{"compound": "CaMn2Pd2", "space_group": "Fddd", "method": "ML-r2SCAN", "resistivity at 300 K [μΩ cm]": 36.2}
{"compound": "Ti3B4", "space_group": "Immm", "method": "ML-r2SCAN", "resistivity at 300 K [μΩ cm]": 12.1}
{"compound": "Sr-Y-Mg-Zn compound SrY3Mg4Zn3", "space_group": "Cmcm, no. 63", "method": "ML-PBEsol", "resistivity at 300 K [μΩ cm]": 63}
{"compound": "iron manganese germanide Fe2MnGe", "space_group": "I4mm, no. 107", "method": "ML-PBEsol", "resistivity at 300 K [μΩ cm]": 65}
{"compound": "yttrium aluminum germanide YAl2Ge2", "space_group": "P-3m1, no. 164", "method": "ML-r2SCAN", "resistivity at 300 K [μΩ cm]": 18.0}
{"compound": "Pt-Sn compound Pt3Sn", "space_group": "Pm-3m, no. 221", "method": "ML-r2SCAN", "resistivity at 300 K [μΩ cm]": 38.5}
{"compound": "Er-Pd-Al compound ErPdAl", "space_group": "Pnma, no. 62", "method": "ML-r2SCAN", "resistivity at 300 K [μΩ cm]": 30.1}
{"compound": "Sc-In-Fe-Rh compound Sc7In8Fe8Rh", "space_group": "P-62m, no. 189", "method": "ML-PBEsol+SOC", "resistivity at 300 K [μΩ cm]": 114}